Crystal & Space group & Method & Predicted E$_{g}$ (with SOC) [eV] \\
\hline
Ti10Ge3Sb3 & P-62m & ML-DFT-r2SCAN & 0.0 \\
W$_{2}$In$_{4}$CdCs$_{6}$O$_{12}$ & P$\bar{3}$m1 & ML-DFT-HSE06 & 2.5 \\
LiNaRb$_{2}$Te$_{2}$ & Ibam & ML-DFT-HSE06 & 2.8 \\
Zr5TiPt6 & Amm2 & ML-DFT-r2SCAN & 0.0 \\
Sc3InSe6 & C2/m & ML-DFT-HSE06 & 1.2 \\
SnCa$_{2}$O$_{3}$ & P2$_{1}$/c & ML-DFT-HSE06 & 2.6 \\
SbP2 & C2/m & ML-DFT-HSE06 & 0.0 \\
Ta3Te2La4 & P3m1 & ML-r2SCAN+rVV10 & 0.0 \\
Rb2CaCdSb2 & Ibam & ML-r2SCAN+rVV10 & 1.2 \\
Co4InGa6 & I-42m & ML-DFT-r2SCAN & 0.0 \\
LiFeSe$_{2}$ & P$\bar{1}$ & ML-DFT-HSE06 & 1.7 \\
Sc$_{18}$Hf$_{5}$La$_{5}$As$_{14}$ & Amm2 & ML-DFT-r2SCAN & 0.0 \\
N$_{4}$H$_{16}$Rb$_{4}$KCd$_{6}$InF$_{24}$ & P$\bar{1}$ & ML-DFT-HSE06 & 5.8 \\
Sn$_{8}$Ag$_{4}$Li$_{3}$NaBr$_{24}$ & R3 & ML-DFT-HSE06 & 3.0 \\
Ga$_{2}$Ge$_{4}$O$_{11}$ & P$\bar{1}$ & ML-DFT-r2SCAN & 3.0 \\
SePt$_{2}$Zn$_{3}$Si$_{2}$ & P3m1 & ML-DFT-r2SCAN & 0.0 \\